Machine-learning estimates, not calculations

Beryllium replacing a hafnium atom paired with a Zr_Hf substitution in monoclinic HfO2 was studied in ML-estimated HSE06, where its neutral-state association energy equals 0.14 eV.